## Al0.875Ga0.125As0.625Sb0.375/In0.875Ga0.125As0.4375P0.5625 on InP(001)
ML-HSE06 with spin–orbit coupling results
predicted energy gap of In0.875Ga0.125As0.4375P0.5625: 0.93 eV